Formula & Symmetry & Theory & Result \\
\hline
La$_2$PtIrAl$_4$ & Amm2 & ML-r²SCAN & Drude plasma energy ħΩ_p 3.53 eV \\
Ca$_2$Si$_6$Sn$_2$Ge$_9$ & P$\bar{6}$m2 & ML-r²SCAN & directionally averaged lattice thermal conductivity κ$_l$ at 300 K for a monoisotopic composition (Peierls–Boltzmann equation, r2SCAN) 4.4 W/m·K \\
MgZr$_2$Mn & P4/mmm & ML-r²SCAN & B$_0$ 69 GPa \\
Ca$_4$TiAs$_4$ & P$\bar{1}$ & ML-r2SCAN+rVV10 & B$_0$ 50.5 GPa \\
PdCdBi$_2$(114) & I4/mmm & ML-r2SCAN+rVV10 & vacuum work function 4.21 eV \\
PtPbNi & F$\bar{4}$3m & ML-r²SCAN & B$_0$ 130 GPa \\
YPd$_4$Ge$_2$ & P4$_2$/mnm & ML-r²SCAN & Drude plasma energy ħΩ_p 3.93 eV \\
InAgOsGa & F$\bar{4}$3m & ML-r²SCAN & formation energy from the elements 0.20 eV per atom \\